Surrogate-model predictions

| crystal | space group | system | method | result |
|---|---|---|---|---|
| sapphire (aluminum oxide) | - | Cl-Te pair (ClO–TeO) | ML-estimated HSE06 | binding energy E_b for (Cl_{O}–Te_{O})^+1 formed from Cl_{O}^+1 + Te_{O}^0 (energy cost of separating the pair) 0.53 eV |
| cubic MgO (magnesium oxide) | Fm-3m | K-Ni pair (K_{i}–Ni_{i}) | estimated HSE06 | binding energy E_b for neutral defects (energy cost of separating the pair) 0.22 eV |
| wurtzite AlN | P63mc | vacancy of Al next to interstitial C | estimated HSE06 | binding energy E_b for (V_{Al}–C_{i})^+3 formed from V_{Al}^+1 + C_{i}^+2 (energy cost of separating the pair) 4.98 eV |
| monoclinic InGaZnO4 (IGZO) | P2/m | Li-Zr pair (LiZn–ZrIn), an ordered alloy | estimated HSE06 | binding energy E_b for neutral defects (energy cost of separating the pair) 2.82 eV |
| tetragonal HfSiO4 (hafnium silicate) | I41/amd | Cd-H pair (Cd_{Hf}–H_{i}) | estimated HSE06 | binding energy E_b for n-type limit, E_F = E_c (energy cost of separating the pair) -0.69 eV |
| wurtzite zinc oxide | P63mc | Se-Fe pair (Se_{O}–Fe_{i}) | ML-estimated HSE06 | binding energy E_b for E_F = E_v + E_g/2 (energy cost of separating the pair) 0.22 eV |
| C-type yttria | - | N-W pair (NO–WY) | surrogate HSE06 | binding energy E_b for neutral defects (energy cost of separating the pair) 3.24 eV |
| alpha-gallium nitride | - | C-Se pair (CN–SeN) | ML-predicted HSE06 | binding energy E_b for (C_{N}–Se_{N})^0 formed from C_{N}^-1 + Se_{N}^+1 (energy cost of separating the pair) 0.5 eV |
| orthorhombic HfO2 (hafnia) | Pca21 | Be-Ni pair (Be_{i}–Ni_{i}) | estimated HSE06 | binding energy E_b for n-type limit, E_F = E_c (energy cost of separating the pair) 0.39 eV |
| m-zirconium dioxide | - | Ta-W pair (TaZr–WZr) | ML-predicted HSE06 | binding energy E_b for E_F = E_v + E_g/2 (energy cost of separating the pair) -0.18 eV |
| Si2N2O | Cmc21 | Re on Si's site next to Sr on Si's site | ML-HSE06 | binding energy E_b for (Re_{Si}–Sr_{Si})^+2 formed from Re_{Si}^+2 + Sr_{Si}^0 (energy cost of separating the pair) 1.25 eV |
| tetragonal ZrSiO4 (zirconium silicate) | I41/amd | Se-H pair (Se_{O}–H_{i}) | ML-estimated HSE06 | binding energy E_b for (Se_{O}–H_{i})^-1 formed from Se_{O}^0 + H_{i}^-1 (energy cost of separating the pair) 0.32 eV |
| silicon-I | - | Al-Cl pair (Al_{Si}–Cl_{i}) | surrogate HSE06 | binding energy E_b for (Al_{Si}–Cl_{i})^0 formed from Al_{Si}^-1 + Cl_{i}^+1 (energy cost of separating the pair) 1 eV |
| hexagonal BN | - | defect pair of an Y substitutional on B and a Cu substitutional on B | ML-predicted HSE06 | binding energy E_b for (Cu_{B}–Y_{B})^+1 formed from Cu_{B}^0 + Y_{B}^+1 (energy cost of separating the pair) 1.49 eV |
| diamond (carbon) | - | Au-P pair (AuC–PC) | ML-HSE06 | binding energy E_b for (Au_{C}–P_{C})^-2 formed from Au_{C}^-2 + P_{C}^0 (energy cost of separating the pair) 3.77 eV |
| α-quartz silica | P3221 | As-P pair (AsSi–PO) | estimated HSE06 | binding energy E_b for (As_{Si}–P_{O})^+3 formed from As_{Si}^+1 + P_{O}^+2 (energy cost of separating the pair) 0.18 eV |